Machine-learning estimates for possibly hypothetical materials (not simulated directly).

## (11-20) CdScPSe surface (No. 160), from the bulk band edges
ML-r2SCAN+rVV10 results
ionisation energy: 5.10 eV

## (010) YGa3N4 surface (No. 8), from the bulk band edges
ML-r²SCAN results
ionisation energy: 4.33 eV

## Zn7NbSi2N9 (P21/m), (111) surface, from the bulk band edges
ML-HSE results
ionisation energy: 5.46 eV

## Ba2Pb2ZnO7 (P-421m), (001) surface, from the bulk band edges
ML-r²SCAN results
ionisation energy: 3.74 eV